Machine-learning estimates, not calculations

Within surrogate HSE06, Nb on Hf's site next to Ti on Hf's site in monoclinic HfO2 in P21/c is found to have a binding energy of the complex for Nb_Hf′ + Ti_Hf′′ → (Nb_Hf–Ti_Hf)′′′ (> 0 is attractive) of -0.35 eV.

Within estimated r2SCAN, Hf hopping between interstitial positions in gallium antimonide in F-43m (zinc-blende, +2 charge state) is found to have a migration barrier of 1.6 eV.

Within ML-r2SCAN, Ge hopping between interstitial positions in zinc oxide in P6_3mc (wurtzite, neutral) is found to have a migration barrier of 0.84 eV.

Within estimated HSE06, a Si dopant on an In site neighboring a Ba dopant on a Ga site (Si_In–Ba_Ga) in CuAu-I ordered InGaAs2 (long-range-ordered alloy) is found to have a binding energy of the complex for neutral pair from neutral constituents (> 0 is attractive) of 1.04 eV.

Ge on Si's site next to a vacancy of Si in HfSiO4 in I41/amd was studied in surrogate HSE06, where its binding energy of the complex for Ge_Si× + Vac_Si′′′′ → (Ge_Si–Vac_Si)′′′′ (> 0 is attractive) equals 0 eV.

Within ML-r2SCAN, Vac_Si-mediated Nb_Si diffusion in silicon carbide in P6_3mc (4H, +3 charge state) is found to have a migration barrier of 5.37 eV.

Within estimated HSE06, a substitutional Zn atom neighboring a substitutional In atom (Zn_Si–In_Si) in diamond cubic silicon is found to have a binding energy of the complex for Fermi energy at mid-gap (> 0 is attractive) of 0.84 eV.

Within ML-HSE06, I on O's site next to In on Al's site in α-Al2O3 in R-3c (remark: shallow levels aren't counted) is found to have a (+/2+) charge transition level above the VBM of 0.78 eV.

S on O's site next to interstitial Cl in MgO in Fm-3m was studied in estimated HSE06 (remark: shallow levels aren't counted), where its (0/+) charge transition level above the VBM equals 3.4 eV.

Within surrogate HSE06, a Mg dopant on a Ge site neighboring a Ca dopant on a Ge site (Mg_Ge–Ca_Ge) in α-quartz germanium dioxide in P3_121 is found to have a binding energy of the complex for Fermi energy at the conduction band edge (> 0 is attractive) of -2.27 eV.

Ba on Si's site next to C on Si's site in beta-Si3N4 in P63/m was studied in estimated HSE06, where its binding energy of the complex for Fermi energy at the conduction band edge (> 0 is attractive) equals -0.66 eV.

C in an interstitial position neighboring a Ga dopant on a Sn site (C_i–Ga_Sn) in rutile tin dioxide in P4_2/mnm was studied in ML-estimated HSE06, where its binding energy of the complex for neutral pair from neutral constituents (> 0 is attractive) equals 3.34 eV.